calcium telluride CaTe2 (#205), As substitutional on Te
functional: ML-hybrid DFT (HSE06)
remark: further charges may be stable
transition level ε(0/-) measured from the VBM: 0.69 eV

Fm-3m Al(110) on P63/mmc CuScO2(10-10)
functional: ML-r2SCAN+rVV10
remark: this method failed a lab check
ideal work of separation (W_sep): 1.18 J/m^2